# Estimates from a network trained on simulations for materials that may not exist (not first-principles results)

amorphous Ti0.9Lu0.1O1.95 on GaN by ML-r2SCAN with hybrid band edges (remark: a learned potential made the glass; this method failed a lab check) => conduction band step from GaN to Ti0.9Lu0.1O1.95 0.64 eV